amorphous Y55Hf39Al6 oxide by ML-DFT (r2SCAN) (remark: a learned potential made the glass) => static dielectric constant 18.5
glassy lanthanum silicon zinc oxide (La0.48Si0.48Zn0.04O1.72) by ML-DFT (r2SCAN) (remark: a learned potential made the glass) => static dielectric constant 14.1
glassy Ge-Hf-O (cation ratio Ge:Hf = 59:41) by ML-DFT (r2SCAN) (remark: a learned potential made the glass) => static dielectric constant 10.8
glassy hafnium silicon zirconium aluminum oxide (Hf0.42Si0.32Zr0.15Al0.11O1.945) by ML-DFT (r2SCAN) (remark: a learned potential made the glass) => static dielectric constant 12.1
glassy Sn-Hf-O (cation ratio Sn:Hf = 66:34) by ML-DFT (r2SCAN) (remark: a learned potential made the glass) => static dielectric constant 15.8
glassy zinc silicon indium oxide (Zn0.77Si0.13In0.1O1.18) by ML-DFT (r2SCAN) (remark: a learned potential made the glass) => static dielectric constant 11.6
glassy ZrHfON (23.8 at.% Zr, 13.4 at.% Hf, 39.6 at.% O and 23.2 at.% N) by ML-DFT (r2SCAN) (remark: a learned potential made the glass) => static dielectric constant 26.9
glassy tantalum hafnium niobium germanium oxide (Ta0.41Hf0.24Nb0.22Ge0.13O2.315) by ML-DFT (r2SCAN) (remark: a learned potential made the glass) => static dielectric constant 16.6
glassy zirconium lanthanum hafnium oxide (Zr0.57La0.23Hf0.2O1.885) by ML-DFT (r2SCAN) (remark: a learned potential made the glass) => static dielectric constant 23.4
glassy ZnYON (24.8 at.% Zn, 22.9 at.% Y, 38.7 at.% O and 13.6 at.% N) by ML-DFT (r2SCAN) (remark: a learned potential made the glass) => static dielectric constant 17.9
amorphous Te40Bi30Pb19Ir11 oxide by ML-DFT (r2SCAN) (remark: a learned potential made the glass) => static dielectric constant 23.2
amorphous Hf93Si7 oxynitride with 55% N by ML-DFT (r2SCAN) (remark: a learned potential made the glass) => static dielectric constant 24.2
melt-quenched amorphous Al4C (mass density 2.555 g cm⁻³) by ML-DFT (r2SCAN) (remark: a learned potential made the glass) => static dielectric constant 17.2
amorphous In45As35Ga20 oxide by ML-DFT (r2SCAN) (remark: a learned potential made the glass) => static dielectric constant 12.5
glassy zinc germanium tin oxide (Zn0.68Ge0.21Sn0.11O1.32) by ML-DFT (r2SCAN) (remark: a learned potential made the glass) => static dielectric constant 12.2
amorphous Sn55Zn24Ga21 oxide by ML-DFT (r2SCAN) (remark: a learned potential made the glass) => static dielectric constant 14.1
glassy zirconium germanium zinc niobium oxide (Zr0.55Ge0.2Zn0.17Nb0.08O1.87) by ML-DFT (r2SCAN) (remark: a learned potential made the glass) => static dielectric constant 18.6
glassy B-Al-O (cation ratio B:Al = 56:44) by ML-DFT (r2SCAN) (remark: a learned potential made the glass) => static dielectric constant 5.46
glassy HfInON (27.5 at.% Hf, 11.8 at.% In, 36.4 at.% O and 24.3 at.% N) by ML-DFT (r2SCAN) (remark: a learned potential made the glass) => static dielectric constant 23.0
amorphous Zr55In23Ga22 oxide by ML-DFT (r2SCAN) (remark: a learned potential made the glass) => static dielectric constant 19.1
glassy LaHfON (29.8 at.% La, 12.8 at.% Hf, 32.2 at.% O and 25.3 at.% N) by ML-DFT (r2SCAN) (remark: a learned potential made the glass) => static dielectric constant 26.3
glassy silicon indium oxide (Si0.52In0.48O1.76) by ML-DFT (r2SCAN) (remark: a learned potential made the glass) => static dielectric constant 8.9
glassy Ge-S-As-Se (21 at.% S, 16 at.% As and 13 at.% Se, balance Ge) by ML-DFT (r2SCAN) (remark: a learned potential made the glass) => static dielectric constant 19.2
glassy Si:H (36 at.% H, mass density 2.090 g cm⁻³) by ML-DFT (r2SCAN) (remark: a learned potential made the glass) => static dielectric constant 12.2